These calculated values have been blurred a little, so none is exact.

Property: unrelaxed work of separation; system: a crystalline Ag3Pt gate electrode on amorphous ZrO2 (remark: a learned potential made the glass); approximate r2SCAN meta-GGA value: about 0.79 J/m².
In the approximate PBE0 description of Mg on Al's site next to N on O's site in theta-Al2O3 (C2/m) (remark: Mg_Al–N_O(+3) has rearranged away from the named sites; the host may rearrange around Mg_Al–N_O(+3)), the transition level above valence band (+3/+2) is about 0.6 eV.
Density functional theory with approximate HSE06 hybrid DFT puts the shift of the band offsets (In0.5Al0.5P less In0.5Ga0.5P) for Sb in place of P at the interface of In0.5Al0.5P on In0.5Ga0.5P(001) (1.55×10¹⁴ per cm²) at about 0.02 eV.
For a substitutional nitrogen impurity at the selenium site adjacent to a substitutional molybdenum impurity at the tungsten site in 2H-tungsten(IV) selenide (P63/mmc, hexagonal), the transition level below conduction band (0/-1) at the approximate HSE06 hybrid DFT level of theory is 1.20 eV.
Within approximate PBE0, the binding energy (positive if they attract) (Si_Y(-1) + H_i(-1) → Si_Y–H_i(-2)) for hydrogen in an interstitial position adjacent to a substitutional silicon impurity at the yttrium site in bixbyite yttrium sesquioxide (remark: Si_Y–H_i(-2) has rearranged away from the named sites) comes to about 0.01 eV.
The approximate r2SCAN+rVV10 with HSE06 band edges data give the hole barrier from the lower sheet into the upper for monolayer SiH stacked on monolayer WSTe (remark: this method failed a lab check: barrier for holes) as 1.14 eV.
The entry for Sb in place of Ge or Si at the interface of Ge on Si(001) (0.84×10¹⁴ per cm²) records the approximate r2SCAN meta-GGA segregation energy (from the interior of Si) as 0.1 eV.
Within approximate r2SCAN (Ansatz, on a learned potential's structure, coarse mesh), the segregation energy per defect for the Rh Σ5(210) GB with Si and P interstitials at sites 1 and 2, respectively comes to -0.44 eV.
For Si on B's site in BN (F-43m), approximate HSE06 hybrid DFT gives the metastable transition level below conduction band (+1/0) as 0.1 eV.
For the In0.1875Al0.4375Ga0.375N/GaN interface on GaN(0001), approximate HSE06+SOC gives the electron barrier from the first layer into the second as 0.1 eV.
For reference, the approximate r2SCAN meta-GGA unrelaxed work of separation for a crystalline Nb3ScN4 gate electrode on amorphous HfO2, with 7 O/nm² at the interface (remark: a learned potential made the glass) is 3.54 J/m².
For a system consisting of a substitutional magnesium impurity at the hafnium site adjacent to a substitutional carbon impurity at the oxygen site in ferroelectric orthorhombic hafnium(IV) oxide, the approximate r2SCAN meta-GGA lowest energy found relative to the nearest pair (charge -4, 4.8 Å apart) is 0.06 eV.
When a substitutional nitrogen impurity at the oxygen site adjacent to a substitutional nitrogen impurity at the oxygen site in monoclinic zirconium(IV) oxide is treated with approximate r2SCAN meta-GGA, the lowest energy found relative to the nearest pair (charge -2, 3.66 Å apart) is about 0.3 eV.
For the transition level above valence band (+2/0) for an oxygen-site vacancy adjacent to a substitutional indium impurity at the gallium site in beta-gallium sesquioxide (C2/m, monoclinic), the approximate r2SCAN meta-GGA value is 1.19 eV.
When the ZnO (0001)/ZrH interface (remark: this method failed its lab check) is treated with approximate r2SCAN with HSE06 band edges, the electron barrier is 0.27 eV.
The approximate HSE06 hybrid DFT functional places the metastable transition level below conduction band (-1/-2) for fluorine in an interstitial position adjacent to a substitutional boron impurity at the silicon site in 4H-carborundum (remark: B_Si–F_i can rearrange into a lower defect) at about 1.2 eV.
For reference, the approximate r2SCAN with HSE06 band edges electron barrier for the 4H-SiC (000-1)/Mo2B interface (remark: this method failed its lab check) is 1.25 eV.
Density functional theory with approximate r2SCAN meta-GGA puts the lowest energy found relative to the nearest pair (charge +1, 4.77 Å apart) for a substitutional titanium impurity at the hafnium site adjacent to a substitutional fluorine impurity at the oxygen site in ordered Hf0.5Zr0.5O2 (Pc, monoclinic, chemically ordered alloy) at about 0.05 eV.
